Estimates, from a fitted model

Columns: ML-estimated lattice parameter [Angstrom]; ML-estimated thermal conductivity κ [W/(m K)]; ML-estimated compression modulus [GPa]; ML-estimated heat of formation [eV/atom]; ML-estimated Debye temperature Θ_D [kelvins]
TbZrSb₀.₉₇P₀.₀₃ (space group #139) = 4.234 9 82 -0.96 242
K₃Zn₄P₃H₁₂O₁₉ (space group #161) = 10.44 1.0 36.6 -1.76 356
CsP (space group P-62m) = 9.40 0.9 16.5 -0.55 143
Tb₂Ni₂Mg (space group #127) = 7.34 18 66 -0.34 245
SrSn₄Rh₆ (space group #187) = 7.40 18 140 -0.56 296
Sr2TaLaO6 (space group R-3) = 5.922 1.9 130 -3.42 379
Cs₆CdSe₄ (space group #186) = 11.05 0.53 16.2 -1.27 117
In₆RuSi₀.₀₄Sb₁.₉₆ (space group #189) = 8.04 11 63 -0.14 191
Mn₄SmGa₈ (space group #139) = 8.19 9 91 -0.31 345
PdV₀.₈₃Cr₀.₁₇O₂ (space group #166) = 3.606 6.6 197 -1.75 419
Ho₄NiSn (space group #216) = 10.33 1.8 60 -0.55 211
Pd₂H₄Pt₀.₉₂Au₀.₀₈ (space group #139) = 5.759 31 123 -0.04 267
Ho₂SbRuO₇ (space group #227) = 10.56 2.8 186 -2.65 447
YbCdBi₂ (space group #139) = 4.425 17 48.7 -0.52 137
CaLa₂Ni₂ (space group #139) = 7.03 11 39.7 -0.23 182
Ag₃As (space group #165) = 6.63 21 86 0.03 197
CrN₂O₆ (space group #205) = 7.78 3.1 22.5 -0.74 304
La₄PdRu (space group #216) = 11.87 0.68 49.0 -0.43 159
CuH₃C₃S₃O₃Cl (space group #205) = 10.55 1.6 14.9 -0.52 244
ErFe₃Au₄O₁₂ (space group #155) = 7.62 3.9 153 -1.21 330
Sb₂Pt₅ (space group #185) = 6.271 5.4 192 -0.36 202
V₂.₉Si₀.₁Ge (space group #223) = 4.967 14 171 -0.39 473
Sr₂CoO₂Cd₂Se₂ (space group #139) = 4.146 1.8 63 -1.63 215
Nd₀.₁Gd₀.₉Hg (space group #221) = 4.683 10 60 -0.58 163